formula & space group & functional & formation energy per atom [eV/atom] \\
\hline
V3Cu2SnRuS10 & P-31m & ML-DFT (r2SCAN) & -0.76 \\